Machine-learning estimates (not calculations):

[ML-r2SCAN with HSE06 band edges] tetragonal Cu2BeGeS4 (space group I-42m, no. 121), substitutional iridium on the germanium site, growth conditions giving the lowest defect formation energy (remark: further charges may be stable): E_form at the VBM (q = -1) = 2.94 eV